Crystal, Space group, Case, Theory, Remark, Result
amorphous Ca0.7Si0.3O1.3 on monolayer MoS2, -, -, ML-r²SCAN with hybrid band edges, a learned potential made the glass; this method failed a lab check, conduction-band offset ΔE_c (barrier for electrons) 3.52 eV
Sr7Ga2Se6F8, C2/m, -, ML-HSE06, -, high-frequency dielectric constant 4.03
BiCl3, P63/m, interstitial Bi, ML-DD-RSH-CAM, further charges may be stable, charge-state transition level (0/-1) referenced to the VBM 4.32 eV
Fe(110) on C-ended MoC(0001) (tungsten carbide structure), -, -, ML-r²SCAN+rVV10, this method failed a lab check, ideal work of separation (W_sep) 6.43 J/m2
NiAgY, "P63/mmc, #194", (0001) surface plane, ML-r2SCAN, -, workfunction 3.24 eV
FeCl3, "R-3, #148", -, ML-r²SCAN+U+rVV10 and HSE06, -, low-frequency dielectric constant 8.0
YLaSe2, "R3m, #160", -, ML-r²SCAN+rVV10, -, B_0 78 GPa
amorphous Ti61Y39, -, -, ML-r2SCAN, a learned potential made the glass, energy of formation ΔE_f 0.22 eV/atom
RuBiSe, "P21/c, #14", Cl_{Se} center, ML-r²SCAN with HSE06 band edges, further charges may be stable, charge-state transition level (0/-1) referenced to the VBM 0.81 eV
IrNiLa2, "Amm2, #38", (302) surface plane, ML-r2SCAN, -, workfunction 2.73 eV
RhSn2/Ga2AsP(001) contact, -, -, ML-r2SCAN, -, specific interface energy γ_i 0.95 J/m2
"Te-Ge-Sb glass (16 at.% Ge and 3 at.% Sb, balance Te)", -, -, ML-r²SCAN with HSE06's shift, a learned potential made the glass; this method failed a lab check, predicted band gap energy by the Tauc method 0.57 eV
MgLiSb, "F-43m, #216", -, ML-r²SCAN+rVV10, -, formation energy from the elements -0.68 eV/atom
NbMn2La3O9, "P-3m1, #164", -, ML-r²SCAN+U, without LO-TO splitting, ω_max(Γ) 752 cm-1
Bi3YO2F8, "Cmc21, #36", -, ML-r2SCAN, -, effective mass of holes 6.1 m_e
Mn2LaCa3O8, "Amm2, #38", -, ML-HSE06, -, predicted energy band gap 0.00 eV